Approximate values from a learned model for known or invented materials.

Calculations on Ga$_3$AgP$_2$Se$_2$ (space group P$\bar{4}$m2) with ML-r²SCAN (remark: without LO-TO splitting) yield a highest-frequency Γ mode without LO–TO splitting of 366 cm-1. With ML-r2SCAN+U, we obtain for VCaF$_4$ (space group C2/c) (remark: without LO-TO splitting) a highest-frequency Γ mode without LO–TO splitting of 479 cm-1. With ML-r2SCANh, we obtain for Mn$_2$Cd$_2$GeTe$_3$SeS (space group P3m1) (remark: without LO-TO splitting) a highest-frequency Γ mode without LO–TO splitting of 283 cm-1. Calculations on In$_9$Cd$_2$ZnP$_3$S$_{12}$ (space group Cm) with ML-r2SCAN+rVV10 (remark: without LO-TO splitting) yield a highest-frequency Γ mode without LO–TO splitting of 392 cm-1. With ML-r2SCAN+U, we obtain for LiAl2InNi3O9 (space group P-1) (remark: without LO-TO splitting) a highest-frequency Γ mode without LO–TO splitting of 714 cm-1. With ML-r²SCAN, we obtain for Al$_2$CaAs$_2$O$_7$ (space group R32) (remark: without LO-TO splitting) a highest-frequency Γ mode without LO–TO splitting of 1018 cm-1. Calculations on Fe$_4$Al$_4$Te$_5$S$_5$ (space group P$\bar{1}$) with ML-r2SCAN+rVV10 (remark: without LO-TO splitting) yield a highest-frequency Γ mode without LO–TO splitting of 463 cm-1. Calculations on Ga$_2$Y$_2$Ca$_2$AsO$_{10}$F (space group Pbcm) with ML-r²SCAN (remark: without LO-TO splitting) yield a highest-frequency Γ mode without LO–TO splitting of 822 cm-1. With ML-r2SCAN+rVV10, we obtain for HgCs$_6$Se$_4$ (space group P6$_3$mc) (remark: without LO-TO splitting) a highest-frequency Γ mode without LO–TO splitting of 149 cm-1. With ML-r²SCAN, we obtain for Ba5Ir3 (space group I4/mcm) (remark: without LO-TO splitting) a highest-frequency Γ mode without LO–TO splitting of 154 cm-1. Calculations on GaScSrBa$_2$O$_6$ (space group R3) with ML-r²SCAN (remark: without LO-TO splitting) yield a highest-frequency Γ mode without LO–TO splitting of 661 cm-1. Calculations on Pt3Cd (space group Cmmm) with ML-r²SCAN (remark: without LO-TO splitting) yield a highest-frequency Γ mode without LO–TO splitting of 193 cm-1. Calculations on Fe5N6 (space group P-31c) with ML-r²SCAN (remark: without LO-TO splitting) yield a highest-frequency Γ mode without LO–TO splitting of 803 cm-1. Calculations on Bi$_3$AsO$_6$ (space group Pma2) with ML-PBEsol+U (remark: without LO-TO splitting) yield a highest-frequency Γ mode without LO–TO splitting of 755 cm-1. With ML-r2SCAN+U, we obtain for monoclinic Y2MgVO6 (space group P21/c) (remark: without LO-TO splitting) a highest-frequency Γ mode without LO–TO splitting of 703 cm-1. Calculations on PbP$_2$O$_6$ (space group Pbcn) with ML-r2SCAN+rVV10 (remark: without LO-TO splitting) yield a highest-frequency Γ mode without LO–TO splitting of 1283 cm-1. Calculations on Sn$_2$Ti$_3$Mn$_3$O$_{16}$ (space group Cm) with ML-r2SCAN+U (remark: without LO-TO splitting) yield a highest-frequency Γ mode without LO–TO splitting of 809 cm-1. Calculations on Ni$_7$In$_4$La$_3$C$_3$ (space group R$\bar{3}$m) with ML-r²SCAN (remark: without LO-TO splitting) yield a highest-frequency Γ mode without LO–TO splitting of 808 cm-1. With ML-r²SCAN, we obtain for AgAuAl2O4 (space group Cm) (remark: without LO-TO splitting) a highest-frequency Γ mode without LO–TO splitting of 795 cm-1. With ML-r²SCAN, we obtain for Sn$_4$Zr$_3$HfO$_{12}$ (space group P1) (remark: without LO-TO splitting) a highest-frequency Γ mode without LO–TO splitting of 743 cm-1. With ML-r2SCAN+U, we obtain for Li2CoMn(PO4)2 (space group Pmc21) (remark: without LO-TO splitting) a highest-frequency Γ mode without LO–TO splitting of 1139 cm-1. Calculations on Pb$_2$GeO$_6$ (space group P$\bar{3}$1m) with ML-B3LYP (remark: without LO-TO splitting) yield a highest-frequency Γ mode without LO–TO splitting of 649 cm-1. Calculations on TiBa$_2$S$_4$ (space group P2$_1$/m) with ML-r²SCAN (remark: without LO-TO splitting) yield a highest-frequency Γ mode without LO–TO splitting of 461 cm-1. Calculations on TiZn$_2$GeN$_4$ (space group I$\bar{4}$) with ML-r2SCANh (remark: without LO-TO splitting) yield a highest-frequency Γ mode without LO–TO splitting of 785 cm-1. With ML-r²SCAN, we obtain for Cd2MnGeO6 (space group R3) (remark: without LO-TO splitting) a highest-frequency Γ mode without LO–TO splitting of 689 cm-1. With ML-r2SCAN+rVV10, we obtain for ThHSI (space group R3m) (remark: without LO-TO splitting) a highest-frequency Γ mode without LO–TO splitting of 1030 cm-1. With ML-r²SCAN, we obtain for YAgTeS (space group R3m) (remark: without LO-TO splitting) a highest-frequency Γ mode without LO–TO splitting of 276 cm-1. With ML-HSEsol, we obtain for CdMgSe$_2$ (space group I$\bar{4}$2d) (remark: without LO-TO splitting) a highest-frequency Γ mode without LO–TO splitting of 294 cm-1. With ML-r²SCAN, we obtain for Cr$_3$Sr$_4$O$_9$ (space group I4$_1$/acd) (remark: without LO-TO splitting) a highest-frequency Γ mode without LO–TO splitting of 722 cm-1. With ML-r²SCAN, we obtain for Sr6Ta2SnO13 (space group P4/mbm) (remark: without LO-TO splitting) a highest-frequency Γ mode without LO–TO splitting of 856 cm-1. Calculations on V$_2$Ti$_2$ThLa$_3$O$_{12}$ (space group P1) with ML-r²SCAN (remark: without LO-TO splitting) yield a highest-frequency Γ mode without LO–TO splitting of 671 cm-1. With ML-r2SCAN+rVV10, we obtain for InZnAsSe (space group R3m) (remark: without LO-TO splitting) a highest-frequency Γ mode without LO–TO splitting of 233 cm-1.